Estimates, from a fitted model

Columns: ML-estimated modulus of compression [GPa]; ML-estimated total thermal conductivity [W/(m K)]; ML-estimated formation enthalpy [eV/atom]
LaFe₄Al₁₂: 110 6.1 -0.33
Y₂Te₅ [#63]: 48.0 24.4 -1.14
Ti₃MnNb: 137 9.9 -0.11
Na₂N₄O: 22.1 2.49 -0.44
ZrPt₂: 199 14.3 -1.02
EuFe2S3: 45.7 2.35 -1.17
Y6CrSi6Ag2O25: 135 3.00 -3.16
NbMoSe6: 30.0 2.31 -0.59
Nb3.45O0.55: 197 16.1 -0.55
Yb2In2O7: 180 4.36 -2.77
Fe₃H₂₈Se₀.₁₂S₃.₈₈O₃₀: 32.4 1.75 -1.24
CaO₆: 24.5 1.99 -0.84
Hf₂V₂C₃ [#12]: 209 29.2 -0.82
MgIrO3: 192 7.5 -1.74
AlMn₂O₄: 175 5.5 -2.55
Ba₀.₄CsSr₀.₆F₃: 38.2 1.11 -3.66
NaSrZn₂F₇: 62 1.39 -3.12
Al₄C: 112 21.5 -0.09
NaTi(GeO₃)₂: 94 3.63 -2.36
TmSiO₃: 150 5.7 -3.53
Re₃Al: 299 20.6 -0.19
TbP₅: 63 4.53 -0.65
Al₂Si₀.₉₃₅O₄.₄₀₈F₀.₈₇H₁.₁₃: 119 6.0 -3.04
Al2Se2O: 32.2 2.80 -1.75